Machine-learning estimates, not calculations

## diamond, Fe_int [+1]
ML-HSE06 results
migration barrier: 1.21 eV

## fluorite CaF2, Sc on Ca moving with a neighbouring V_Ca in the -1 charge state
ML-predicted HSE06 results
migration energy: 2.43 eV

## BeO (P63mc), vacancy-mediated Ta_Be (V_Be partner) carrying total charge 0, wurtzite
ML-r2SCAN results
migration enthalpy: 2.49 eV

## Si (Fd-3m), interstitial W atom in the -1 charge state, diamond-cubic
estimated r2SCAN results
activation energy for migration: 1.48 eV

## ZnTe, Sn interstitial carrying total charge -2, zinc-blende
estimated r2SCAN results
migration barrier: 0.94 eV

## SiC (P63mc), Fe hopping via vacancies, 4H, on C's site, paired with a vacancy of C, charge 0
estimated r2SCAN results
migration enthalpy: 4.46 eV

## ZrN (Fm-3m), vanadium migration by the vacancy mechanism, rock-salt, on N's site, paired with a vacancy of N
surrogate DFT (r2SCAN) results
migration barrier: 4.05 eV

## GeO2 (P3121), C migration by the interstitial mechanism, α-quartz, charge +2
ML-estimated HSE06 results
energy barrier for diffusion (excluding formation): 1.26 eV

## CdTe (F-43m), interstitial Au atom in charge state +3, zinc-blende
surrogate r2SCAN results
migration barrier: 0.91 eV

## AlAs, B(i) in charge state +3, zinc-blende
ML-r2SCAN results
kinetic barrier to long-range diffusion: 0.83 eV

## anatase TiO2, Ga_int^+1
ML-r2SCAN results
migration enthalpy: 0.96 eV

## ZnS, vacancy-assisted N on S sites (with V_S), q = -1, zinc-blende
ML-predicted HSE06 results
kinetic barrier to long-range diffusion: 2.75 eV

## fluorite-type CoSi2, S_Si–V_Si complex
ML-estimated r2SCAN results
kinetic barrier to long-range diffusion: 1.99 eV

## ZrO2 (P21/c), Mg_i, q = 0, monoclinic
ML-estimated HSE06 results
energy barrier for diffusion (excluding formation): 2.13 eV

## wurtzite ZnO, +3 state of interstitial Fe
estimated r2SCAN results
diffusion barrier: 0.81 eV

## TiC, Nb_C–V_C complex, rock-salt
ML-estimated r2SCAN results
energy barrier for diffusion (excluding formation): 4.95 eV

## SiO2, I substituting O and migrating via a O vacancy [+3], α-quartz
estimated r2SCAN results
migration barrier: 3.76 eV

## zinc-blende BAs, 0 state of the interstitial Si atom
surrogate HSE06 results
kinetic barrier to long-range diffusion: 1.24 eV

## rutile SnO2, interstitially diffusing Bi in the +5 charge state
estimated r2SCAN results
migration barrier: 1.68 eV

## TaC, F_Ta bound to a nearest-neighbour Ta vacancy, rock-salt
ML-estimated r2SCAN results
rate-limiting migration barrier: 4.72 eV

## La2O3, Sr_int^+2, hexagonal
estimated r2SCAN results
diffusion barrier: 1.44 eV

## α-Al2O3, As on interstitial sites with charge +1
ML-HSE06 results
migration energy: 2.13 eV

## cuprite Cu2O, +2 state of the Ni interstitial
surrogate r2SCAN results
kinetic barrier to long-range diffusion: 0.72 eV

## Ga2O3 (C2/m), Ni_Ga-V_Ga pair [-3], β-phase
ML-r2SCAN results
hopping barrier for long-range diffusion: 1.89 eV

## TaN (P-6m2), Ge_N-V_N pair, WC-type
ML-r2SCAN results
energy barrier for diffusion (excluding formation): 4.5 eV

## SnO (P4/nmm), interstitial Br diffusion, tetragonal, charge +3
ML-estimated r2SCAN results
diffusion barrier: 1.22 eV

## crystalline InGaZnO4, with Ga and Zn ordered in rows, +4 state of Ta(i)
estimated r2SCAN results
migration enthalpy: 1.38 eV

## zinc-blende GaAs, Fe interstitial carrying total charge +3
ML-r2SCAN results
activation energy for migration: 0.82 eV

## HfSiO4 (I41/amd), migration of interstitial Fe, zircon-type, charge +1
ML-predicted HSE06 results
kinetic barrier to long-range diffusion: 0.5 eV

## orthorhombic Si2N2O, +1 state of interstitial Pt
ML-r2SCAN results
activation energy for migration: 0.67 eV

## GaSb (F-43m), Br interstitial in charge state -1, zinc-blende
estimated HSE06 results
migration barrier: 0.95 eV

## TiSi2 (Fddd), Pt_Si with a neighbouring V_Si, C54
estimated r2SCAN results
migration barrier: 1.32 eV